formula	space group	functional	c-axis refractive index at 589 nm
Sb2O2(SO3)	Aem2	ML-r2SCAN+rVV10 shifted to the HSE06 gap	2.1
orthorhombic LiHgU2O8	#65	ML-r2SCAN shifted to the HSE06 gap	2.4
rhombohedral LuTa3(PO4)6	#146	ML-r2SCAN+U shifted to the HSE06 gap	1.7
tetragonal GaSnTaO6	#102	ML-r2SCAN+U shifted to the HSE06 gap	2.2